Surrogate-model predictions

Ca(111)/MoSi2(001) stack | ML-predicted r²SCAN+rVV10 (remark: this method has passed no lab check, and failed one on pairs that react) | work of separation 2.69 J/m²
cubic HfRu(110) deposited on hexagonal CuI(10-10) | ML-predicted r²SCAN+rVV10 (remark: this method failed a lab check: work of separation) | work of separation 1.75 J/m²
tetragonal Zr2Ni(211) deposited on rhombohedral KSmS2(0001) | ML-predicted r²SCAN+rVV10 (remark: this method failed a lab check: work of separation) | work of separation 0.4 J/m²
hexagonal BN(0001) deposited on cubic AgI(111)A | ML-predicted r²SCAN+rVV10 | work of separation 0.26 J/m²
hexagonal Hf5Ge3(0001) deposited on cubic BeTe(111)B | ML-predicted r²SCAN+rVV10 (remark: this method failed a lab check: work of separation) | work of separation 1.94 J/m²
CuZn(110)/NiGe(011) stack | ML-predicted r²SCAN+rVV10 (remark: this method has passed no lab check, and failed one on pairs that react) | work of separation 2.34 J/m²
Pb(111)/V-terminated V3Si(001) stack | ML-predicted r²SCAN+rVV10 (remark: this method has passed no lab check, and failed one on pairs that react) | work of separation 2.14 J/m²
P6222 TaGe2(0001) on R3m NiS(10-11) | ML-predicted r²SCAN+rVV10 | work of separation 2.28 J/m²
hexagonal MnSb(10-11) deposited on cubic SrTl(110) | ML-predicted r²SCAN+rVV10 | work of separation 1.58 J/m²
Fm-3m Pd(111) on R-3m RbPrSe2(10-14) | ML-predicted r²SCAN+rVV10 (remark: this method failed a lab check: work of separation) | work of separation 1.48 J/m²
cubic TaC(100) deposited on orthorhombic OsAs2(010) | ML-predicted r²SCAN+rVV10 (remark: this method failed a lab check: work of separation) | work of separation 1.45 J/m²
orthorhombic W2C(010) deposited on orthorhombic InVO4(010) | ML-predicted r²SCAN+rVV10 (remark: this method failed a lab check: work of separation) | work of separation 2.62 J/m²